Estimates, from a fitted model

# ML-estimated bulk modulus [GPa]; ML-estimated Debye temperature [K]
PbGd$_{2}$Mn$_{3}$O$_{9}$ is 158, 419
Si(Mo$_{3}$S$_{4}$)$_{2}$ is 86, 302
SrFe$_{2}$Ge$_{2}$ is 72, 307
MgNd2Se4 is 60, 223
ZnTe2 is 47.3, 210
Hf$_{6}$Ta is 108, 200
BiMn$_{2}$ (#194) is 46.0, 173
BaCu(PbO$_{3}$)$_{2}$ is 101, 285
Li$_{2}$Cd$_{2}$O$_{3}$ is 94, 390
Si$_{2}$P$_{3}$ is 81, 518
Ba(RhSb$_{3}$)$_{4}$ is 94, 255
dicobalt trioxide is 236, 619
FePd5 (Cmmm) is 187, 302
Na$_{3}$Nb$_{9}$Te$_{4}$O$_{32}$ is 79, 384
ErOs$_{4}$P$_{12}$ is 196, 487
CaY$_{9}$In$_{3}$B$_{6}$C$_{3}$ is 97, 393
ZnGa$_{0.8}$Al$_{1.2}$O$_{4}$ is 199, 661
Ge$_{7}$Ag$_{3}$ is 77, 241
SnAs$_{2}$Te$_{4}$ is 35.6, 186
Cs2TaH7 is 14.8, 169
Er$_{2}$Re$_{2}$O$_{7}$ is 187, 430
NiW$_{6}$O$_{13}$ is 247, 434
Tb$_{0.95}$Dy$_{0.05}$FeO$_{3}$ is 183, 486
ZrV6Sn6 is 127, 403